Approximate values from a learned model for known or invented materials.

SrCaMg2Si2 in P-3m1 by ML-DFT-r2SCAN -> elastic anisotropy index Aᵁ 0.48
BaSrLaV3O11 in P21/c, no. 14 by ML-DFT-HSE06 -> n_max − n_min 0.050
RbVTeO6 in Ima2, no. 46 by ML-r²SCAN+U -> phonon contribution to the Helmholtz free energy (T = 50 K) 70.0 meV per atom
Ti2CuAl2 in P4/mbm, no. 127 by ML-DFT-r2SCAN -> atomisation energy per atom 4.40 eV per atom